A fitted model's guesses for materials that may not exist.

| compound | space group | case | functional | remark | result |
|---|---|---|---|---|---|
| amorphous Ti35B27Co29Cr9 | - | - | ML-r2SCAN | a learned potential made the glass | formation energy -0.24 eV/atom |
| Ga(010) on TaN-ended Ta2N(11−21) (ε-Fe2N structure) | - | - | ML-r2SCAN+rVV10 | this method failed a lab check | separation work 2.77 J/m2 |
| Cs6Hg4Cd intermetallic | P6_3mc | (11-20) slab | ML-r2SCAN | - | surface energy per unit area 0.13 J/m2 |
| Zn2GeSiP4 | I-4 | As on Si's site | ML-r2SCAN with HSE06 band edges | further charges may be stable | transition level ε(+/0) measured from the VBM 1.44 eV |
| non-crystalline Ge36Sb10Ga18Se36 | - | - | ML-r2SCAN+D3 | a learned potential made the glass | predicted bandgap without tail states 1.38 eV |
| Lu7CdW4O24 | R-3 | - | ML-r2SCAN+U | - | incompressibility 172 GPa |
| Tl8SnGeTe3Se3 | Pm | - | ML-r2SCAN+rVV10 | - | shear modulus μ 10.8 GPa |
| barium titanium oxide Ba3Ti2O7 | C2 | (20-1) slab, from the bulk band edges | ML-r2SCAN+rVV10 | - | valence band maximum below the vacuum level 3.81 eV |
| Na2MgF4 | Cmmm | (201) surface | ML-r2SCAN | - | surface energy per unit area 0.45 J/m2 |
| Fe3Cu intermetallic | Pm-3m | (210) slab | ML-r2SCAN | - | surface energy per unit area 2.31 J/m2 |
| Cr | P6_3/mmc | dilute Ru solute | ML-r2SCAN | - | solution energy relative to the elemental solute 0.19 eV |
| film of hexagonal ruthenium (10-11) on rock-salt nickel oxide (100) | - | - | ML-r2SCAN+rVV10 with HSE06 band edges | this method failed a lab check | Schottky barrier Φ_n 2.63 eV |
| MgS2O6F2 | P-3 | - | ML-r2SCAN+rVV10 | - | shear modulus μ 16.1 GPa |
| aluminum oxide Al2O3 | R-3c | Mg substitutional on Al (Mg_Al) | ML-r2SCAN | further charges may be stable | transition level ε(0/-) measured from the VBM 1.26 eV |
| CsZnPbCl5 | C2/m | (31-1) surface | ML-r2SCAN+rVV10 | - | valence band maximum below the vacuum level 6.98 eV |
| manganese tungsten oxide Mn3WO6 | R-3 | - | ML-r2SCAN+U and HSE06 | - | ε(0) 30.6 |